Rough figures, taken from calculations and perturbed at random

{"formula": "o-HfO2", "sg": "Pca2_1", "case": "aluminum–zirconium complex (Al(Hf)–Zr(Hf))", "xc": "approximate HSE", "E_bind (energy cost of separating the pair) for Al(Hf)× + Zr(Hf)× ⇌ (Al(Hf)–Zr(Hf))× [eV]": -0.11}
{"formula": "4H-SiC", "case": "gallium on the silicon site next to vanadium on the silicon site", "xc": "approximate HSE", "E_bind (energy cost of separating the pair) for neutral defects [eV]": 1.44}
{"formula": "Si", "case": "aluminum–indium complex (Al(Si)–In(Si))", "xc": "approximate HSE", "E_bind (energy cost of separating the pair) for Al(Si)′ + In(Si)× ⇌ (Al(Si)–In(Si))′ [eV]": 0.13}